Machine-learning estimates, not calculations

estimated DFT-HSE06 gives a nearest-neighbor La_{Hf}–B_{Hf} pair in ferroelectric orthorhombic hafnia (remark: shallow levels aren't counted) a (0/-2) thermodynamic transition level above the valence band edge of 1.49 eV.